FePtK2S4 (Fddd, orthorhombic) by ML-r²SCAN+rVV10 => effective mass of a hole (m*h) 2.44 mₑ
amorphous Bi13Ge7Si32Se48 (at.%) by ML-HSE (remark: a learned potential made the glass) => predicted bandgap energy with band tails omitted 2.14 eV